Output of a DFT surrogate for materials that may not exist (not calculations).

Crystal	Theory	Remark	n-type Schottky barrier [eV]
C2/c Ba2ZnO3 (001) with a Pm-3m MgPd (100) overlayer	ML-r2SCAN+rVV10 with HSE06 band edges	this method failed a lab check	1.47
Ia-3 Lu2O3 (110) with an I4/mcm FeSn2 (110) overlayer	ML-r2SCAN+rVV10 with HSE06 band edges	this method failed a lab check	2.00
Pmn2_1 Cu3AsS4 (110) with an I4/mmm TiH2 (101) overlayer	ML-r2SCAN+rVV10 with HSE06 band edges	this method failed a lab check	0.37
F-43m BeTe (110) with a Pm-3m Ti3InN (100) overlayer	ML-r2SCAN+rVV10 with HSE06 band edges	this method failed a lab check	1.18
Pa-3 CuS2(100) on P4/nmm SmSF(001)	ML-r2SCAN+rVV10 with HSE06 band edges	this method failed a lab check; 4f levels left out	0.52
Pca2_1 HfO2 (100) with a Fd-3m MgCu2 (110) overlayer	ML-r2SCAN+rVV10 with HSE06 band edges	this method failed a lab check	1.43
R-3m TlSbTe2 (10-14) with an I4/mmm TiGa3 (001) overlayer	ML-r2SCAN+rVV10 with HSE06 band edges	this method failed a lab check	-0.10
Pnma Sr3GeO (100) with an I4/mmm Hf3Te2 (001) overlayer	ML-r2SCAN+rVV10 with HSE06 band edges	this method failed a lab check	0.79
Fm-3m Co(111) on Pnma Ca2Sn(100)	ML-r2SCAN+rVV10 with HSE06 band edges	this method failed a lab check	0.12
R-3m AgScO2 (01-12) with a P6/mmm LaGa2 (10-11) overlayer, fit 3	ML-r2SCAN+rVV10 with HSE06 band edges	this method failed a lab check	0.92
I-42d CdSnAs2 (110) with an I4_1md NbAs (001) overlayer	ML-r2SCAN+rVV10 with HSE06 band edges	this method failed a lab check	-0.23
P-62m SrAs (10-10) with a Cmcm SrSn (001) overlayer	ML-r2SCAN+rVV10 with HSE06 band edges	this method failed a lab check	-0.08
Pm-3m NdCd(100) on P43212 SiO2(001)	ML-r2SCAN+rVV10 with HSE06 band edges	this method failed a lab check; 4f levels left out	2.26
Cm InGa3N4 (010) [wurtzite (11-20)] with a P-6m2 WC (10-11) overlayer	ML-r2SCAN+rVV10 with HSE06 band edges	this method failed a lab check	0.15
P63/mmc Ti2InN(10-10) on F-43m ZnTe(100)	ML-r2SCAN+rVV10 with HSE06 band edges	this method failed a lab check	1.12
P63/mmc Zr(0001) on Fm-3m Li3Sb(110)	ML-r2SCAN+rVV10 with HSE06 band edges	this method failed a lab check	0.17
P-3m1 La2O3 (0001) with a Fm-3m Au (100) overlayer	ML-r2SCAN+rVV10 with HSE06 band edges	this method failed a lab check	3.02
P-4m2 AlInAs2 (100) [zincblende (110)] with a P6_3/mmc Zr2InN (0001) overlayer	ML-r2SCAN+rVV10 with HSE06 band edges	this method failed a lab check	0.32
I41/amd WB(001) on P63/mmc WSe2(0001)	ML-r2SCAN+rVV10 with HSE06 band edges	this method failed a lab check	0.50
Fd-3m Lu2Sn2O7 (110) with a P6_3/mmc Nd (0001) overlayer	ML-r2SCAN+rVV10 with HSE06 band edges	this method failed a lab check; 4f levels left out	0.56
Pnma CaSc2O4 (001) with a P4_2/n Nb3Si (100) overlayer	ML-r2SCAN+rVV10 with HSE06 band edges	this method failed a lab check	1.12
R-3m YOF (0001) with a P6_3/mcm Zr5Ge3 (10-10) overlayer	ML-r2SCAN+rVV10 with HSE06 band edges	this method failed a lab check	1.52
P4/nmm CaHI (001) with a P-6m2 NbN (10-10) overlayer	ML-r2SCAN+rVV10 with HSE06 band edges	this method failed a lab check	2.93
C2/c Lu2SiO5 (20-1) with a P6/mmm TaB2 (10-12) overlayer	ML-r2SCAN+rVV10 with HSE06 band edges	this method failed a lab check	2.13